Q: What does ML-r²SCAN+U give for Li7W5O16 (P1) (remark: without LO-TO splitting)?
A: The highest zone-center phonon frequency is 877 cm-1.

Q: What does ML-r²SCAN+rVV10 give for NaH12N4F4 (P-3m1) (remark: without LO-TO splitting)?
A: The highest zone-center phonon frequency is 3775 cm-1.

Q: What does ML-r2SCAN give for MgCr14Ga2Sn (Cmcm, #63) (remark: without LO-TO splitting)?
A: The highest zone-center phonon frequency is 320 cm-1.

Q: What does ML-r2SCAN give for Bi8Te4Se7S (P-3m1) (remark: without LO-TO splitting)?
A: The highest zone-center phonon frequency is 206 cm-1.

Task: estimate the ML-r2SCAN result for Sc3ZnAl3 (P4/mmm, #123) (remark: without LO-TO splitting).
Answer: highest zone-center phonon frequency 341 cm-1

Task: estimate the ML-r2SCAN result for BaHfMoO6 (P-1, #2) (remark: without LO-TO splitting).
Answer: highest zone-center phonon frequency 828 cm-1

Q: What does ML-r2SCAN give for SiSnGe (P42/nnm, #134) (remark: without LO-TO splitting)?
A: The highest zone-center phonon frequency is 393 cm-1.

Task: estimate the ML-r²SCAN+rVV10 result for GaRhS3 (Pnma, #62) (remark: without LO-TO splitting).
Answer: highest zone-center phonon frequency 411 cm-1

Q: What does ML-r2SCAN give for YAg4Al8 (I4/mmm) (remark: without LO-TO splitting)?
A: The highest zone-center phonon frequency is 360 cm-1.

Task: estimate the ML-r2SCAN result for NaAcF4 (P4/mmm, #123) (remark: without LO-TO splitting).
Answer: highest zone-center phonon frequency 368 cm-1

Task: estimate the ML-r2SCAN result for Ag3Sn (Pm-3m) (remark: without LO-TO splitting).
Answer: highest zone-center phonon frequency 140 cm-1

Q: What does ML-r²SCAN+rVV10 give for RhAsS4 (C2/m, #12) (remark: without LO-TO splitting)?
A: The highest zone-center phonon frequency is 386 cm-1.

Q: What does ML-r²SCAN+U give for Ta6Al2Cr8Cu2O41 (P-1, #2) (remark: without LO-TO splitting)?
A: The highest zone-center phonon frequency is 1046 cm-1.

Q: What does ML-r²SCAN+rVV10 give for C10H24CdCl2N4O2 (P-1, #2) (remark: without LO-TO splitting)?
A: The highest zone-center phonon frequency is 3438 cm-1.

Task: estimate the ML-r2SCAN result for BaLi3Ca4P5O19 (P-1, #2) (remark: without LO-TO splitting).
Answer: highest zone-center phonon frequency 1146 cm-1

Q: What does ML-r2SCAN give for Y3GdO6 (C2/c) (remark: without LO-TO splitting)?
A: The highest zone-center phonon frequency is 602 cm-1.

Task: estimate the ML-r²SCAN+rVV10 result for Ti8As9 (R-3m) (remark: without LO-TO splitting).
Answer: highest zone-center phonon frequency 323 cm-1

Task: estimate the ML-r²SCAN+U result for CoFeF5 (C2/c, #15) (remark: without LO-TO splitting).
Answer: highest zone-center phonon frequency 597 cm-1

Task: estimate the ML-r²SCAN+rVV10 result for ordered Sr0.5Ca0.5Cl2F8 (P422, #89) (remark: without LO-TO splitting).
Answer: highest zone-center phonon frequency 662 cm-1

Task: estimate the ML-r2SCAN result for Zr2Ni2Ge (P42/mnm, #136) (remark: without LO-TO splitting).
Answer: highest zone-center phonon frequency 263 cm-1

Task: estimate the ML-r2SCAN result for V3S (P42/nbc, #133) (remark: without LO-TO splitting).
Answer: highest zone-center phonon frequency 446 cm-1

Task: estimate the ML-r2SCAN result for La6SnO8 (Fm-3m, #225) (remark: without LO-TO splitting).
Answer: highest zone-center phonon frequency 458 cm-1

Q: What does ML-r²SCAN+rVV10 give for Ba4Al2Cd2As2Au2Se7 (P21/c) (remark: without LO-TO splitting)?
A: The highest zone-center phonon frequency is 383 cm-1.

Q: What does ML-r2SCAN give for Na3Y2(BO3)3 (Amm2, #38) (remark: without LO-TO splitting)?
A: The highest zone-center phonon frequency is 1385 cm-1.

Task: estimate the ML-r²SCAN+rVV10 result for Sc2SnS4 (Fd-3m) (remark: without LO-TO splitting).
Answer: highest zone-center phonon frequency 342 cm-1

Q: What does ML-r²SCAN+U give for LaCoSO6 (P312, #149) (remark: without LO-TO splitting)?
A: The highest zone-center phonon frequency is 865 cm-1.

Task: estimate the ML-r²SCAN+U result for NaFe2AgGe2O8 (I-4) (remark: without LO-TO splitting).
Answer: highest zone-center phonon frequency 858 cm-1

Task: estimate the ML-r²SCAN+U result for CrF3·9H2O (R3, #146) (remark: without LO-TO splitting).
Answer: highest zone-center phonon frequency 3631 cm-1

Task: estimate the ML-PBEsol+U result for MnGaNbO6 (P42nm, #102) (remark: without LO-TO splitting).
Answer: highest zone-center phonon frequency 818 cm-1

Task: estimate the ML-r²SCAN+U result for NiInO3 (P4/mbm, #127) (remark: without LO-TO splitting).
Answer: highest zone-center phonon frequency 646 cm-1

Q: What does ML-r²SCAN0 give for Co2AuF5 (P63/mcm, #193) (remark: without LO-TO splitting)?
A: The highest zone-center phonon frequency is 539 cm-1.

Q: What does ML-r2SCAN give for Ca2IrScO6 (C2/m, #12) (remark: without LO-TO splitting)?
A: The highest zone-center phonon frequency is 772 cm-1.